These calculated values have been blurred a little, so none is exact.

Within approximate r²SCAN+rVV10 with HSE06 band edges, the conduction-band edge of the film above that of the substrate for I4/mmm Ba2ZrO4(001) on I-42m Ag2BaGeS4(001) comes to about 1.86 eV.
The value we adopt for the approximate r²SCAN+rVV10 with HSE06 band edges conduction-band edge of the film above that of the substrate of cubic Ar(100)/tetragonal Ca2ZnN2(001) is -0.05 eV.
Turning to tetragonal AlInAs2(100) [zincblende (110)]/hexagonal BN(0001), the approximate r²SCAN+rVV10 with HSE06 band edges conduction-band edge of the film above that of the substrate amounts to -2.60 eV.
In approximate r²SCAN+rVV10 with HSE06 band edges, the conduction-band edge of the film above that of the substrate associated with cubic PbSe(100)/cubic MgRh2O4(100) is about -2.4 eV.
Checked the approximate r²SCAN+rVV10 with HSE06 band edges conduction-band edge of the film above that of the substrate for cubic MgS(100)/monoclinic InTaO4(110) and got about 0.3 eV.
Note that the approximate r²SCAN+rVV10 with HSE06 band edges conduction-band edge of the film above that of the substrate for Fd-3m C(100) on P213 RuGe(100) is about 4.66 eV.
Within approximate r²SCAN+rVV10 with HSE06 band edges, the conduction-band edge of the film above that of the substrate for trigonal Te(10-10)/trigonal GeO2(10-11) comes to about -0.87 eV.
For Fd-3m C(100) on Pnma SrSnO3(010), the approximate r²SCAN+rVV10 with HSE06 band edges conduction-band edge of the film above that of the substrate is 3.03 eV.
Approximate r²SCAN+rVV10 with HSE06 band edges conduction-band edge of the film above that of the substrate for hexagonal CdSe(0001)B/cubic GaSb(111)A: about -1.12 eV.
With the approximate r²SCAN+rVV10 with HSE06 band edges functional, the conduction-band edge of the film above that of the substrate for orthorhombic InGaN2(100) [wurtzite (11-20)]/trigonal Mg3Nb6O11(0001) works out to about -1.3 eV.
For a system consisting of trigonal BaMg2Bi2(0001)/cubic AlAs(110), the approximate r²SCAN+rVV10 with HSE06 band edges conduction-band edge of the film above that of the substrate is 0.0 eV.
